Surrogate-model predictions

α-quartz GeO2 in P3121, Sb_i migration, q=-1; ML-estimated r2SCAN meta-GGA; migration barrier: 1.16 eV
anatase TiO2 in I41/amd, Mo_i migration, q=+2; surrogate r2SCAN meta-GGA; migration barrier: 1.46 eV
ZnGaInO$_4$ in P2/m, vacant gallium site adjacent to substitutional potassium on the zinc site, chemically ordered alloy; ML-predicted HSE06 hybrid DFT (remark: shallow levels aren't counted); (3−/4−) level's depth below the conduction band minimum: 0.67 eV
zinc-blende InP in F-43m, C on In's site next to Fe on In's site; surrogate HSE06 hybrid DFT; binding energy Eb (positive if bound) for C_In (q = +1) + Fe_In (q = -1) → (C_In-Fe_In) (q = 0): 0.36 eV
Si, Cr_i migration, q=0; ML-estimated r2SCAN meta-GGA; migration barrier: 0.85 eV
HfZrO4 in Pc, Ca on Zr's site next to Ga on Hf's site, an ordered alloy; ML-estimated HSE06 hybrid DFT (remark: shallow levels aren't counted); (3−/5−) level relative to the valence band maximum: 5.57 eV
zinc blende Si0.5Ge0.5, Pd-B pair (PdSi–BGe), ordered alloy phase; ML-HSE06 hybrid DFT (remark: shallow levels aren't counted); (0/−) level relative to the valence band maximum: 0.41 eV
GaN, Zr-Nb pair (ZrGa–NbGa); ML-predicted HSE06 hybrid DFT; binding energy Eb (positive if bound) for Nb_Ga (q = +2) + Zr_Ga (q = +1) → (Nb_Ga-Zr_Ga) (q = +3): -0.76 eV
rhombohedral AlLaO3, W-Hf pair (WLa–HfAl); ML-estimated HSE06 hybrid DFT (remark: shallow levels aren't counted); (4+/3+) level relative to the valence band maximum: 2.36 eV
bixbyite In2O3 in Ia-3, F on O's site next to Se on O's site; ML-HSE06 hybrid DFT; binding energy Eb (positive if bound) for F_O (q = +1) + Se_O (q = +2) → (F_O-Se_O) (q = +3): -0.45 eV
rhombohedral YOF in R-3m, Ba_i migration, q=+2; ML-HSE06 hybrid DFT; migration barrier: 2.18 eV
4H-SiC in P63mc, Mg on Si's site next to interstitial F; ML-predicted HSE06 hybrid DFT (remark: shallow levels aren't counted); (+/0) level's depth below the conduction band minimum: 2.62 eV
ZnO, O-Cl pair (O_i–Cl_O); estimated HSE06 hybrid DFT; binding energy Eb (positive if bound) for EF at midgap: -0.12 eV
monoclinic HfO2 in P21/c, F-Be pair (F_i–Be_Hf); ML-predicted HSE06 hybrid DFT; binding energy Eb (positive if bound) for Be_Hf (q = -2) + F_i (q = -1) → (Be_Hf-F_i) (q = -3): 0.06 eV
cubic Y2O3 in Ia-3, Ti-K pair (TiY–KY); estimated HSE06 hybrid DFT (remark: shallow levels aren't counted); (−/2−) level relative to the valence band maximum: 4.4 eV
wurtzite AlN in P63mc, Mn on Al's site next to Si on Al's site; estimated HSE06 hybrid DFT (remark: shallow levels aren't counted); (2+/+) level relative to the valence band maximum: 0.78 eV
alpha-Al2O3 in R-3c, C on Al's site next to Na on Al's site; estimated HSE06 hybrid DFT (remark: shallow levels aren't counted); (2+/+) level relative to the valence band maximum: 0.44 eV
alpha-quartz SiO2, H-Na pair (H_i–Na_Si); estimated HSE06 hybrid DFT; binding energy Eb (positive if bound) for Na_Si (q = +1) + H_i (q = +1) → (Na_Si-H_i) (q = +2): 1.08 eV
baddeleyite (ZrO2), Y-Li pair (YZr–LiZr); ML-predicted HSE06 hybrid DFT (remark: shallow levels aren't counted); (0/−) level relative to the valence band maximum: 1.13 eV
hexagonal La2O3 in P-3m1, Ta on La's site next to Zr on La's site; ML-HSE06 hybrid DFT; binding energy Eb (positive if bound) for neutral pair from neutral constituents: 0.4 eV
β-Si3N4, Sb-Ga pair (SbSi–GaN); estimated HSE06 hybrid DFT; binding energy Eb (positive if bound) for Ga_N (q = -2) + Sb_Si (q = -1) → (Ga_N-Sb_Si) (q = -3): 0.58 eV
GaAs, interstitial vanadium adjacent to a substitutional Te impurity at the As site; ML-HSE06 hybrid DFT; binding energy Eb (positive if bound) for EF at the VBM: -0.64 eV
HfSiO4 in I41/amd, Al on Hf's site next to In on Hf's site; estimated HSE06 hybrid DFT (remark: shallow levels aren't counted); (0/−) level relative to the valence band maximum: 1.1 eV
β-Ga2O3, Li-P pair (Li_i–P_Ga); ML-estimated HSE06 hybrid DFT; binding energy Eb (positive if bound) for P_Ga (q = 0) + Li_i (q = +1) → (P_Ga-Li_i) (q = +1): 0.38 eV
cubic BAs in F-43m, C on As's site next to Ta on B's site; ML-predicted HSE06 hybrid DFT (remark: shallow levels aren't counted); (0/−) level relative to the valence band maximum: 1.71 eV
CuAu-type In0.5Ga0.5As, Sr-Mg pair (SrGa–MgIn), ordered alloy phase; ML-HSE06 hybrid DFT; binding energy Eb (positive if bound) for Mg_In (q = -1) + Sr_Ga (q = 0) + h⁺ → (Mg_In-Sr_Ga) (q = 0): 0.33 eV
zinc blende BN in F-43m, V_B-mediated Re_B diffusion, q=-4; ML-estimated r2SCAN meta-GGA; migration barrier: 3.5 eV
ZnSe, Ta-C pair (TaZn–CSe); surrogate HSE06 hybrid DFT; binding energy Eb (positive if bound) for neutral pair from neutral constituents: 2.55 eV
zinc blende ZnS, H-Zr pair (H_i–Zr_Zn); ML-HSE06 hybrid DFT; binding energy Eb (positive if bound) for EF at the VBM: -0.75 eV
orthorhombic YF3 in Pnma, Pd_i migration, q=+2; ML-estimated r2SCAN meta-GGA; migration barrier: 1.68 eV
MgO in Fm-3m, In on Mg's site next to interstitial C; ML-estimated HSE06 hybrid DFT; binding energy Eb (positive if bound) for EF at the CBM: 0.95 eV
Rh, V_Rh-mediated Au_Rh diffusion; ML-estimated r2SCAN meta-GGA; migration barrier: 1.85 eV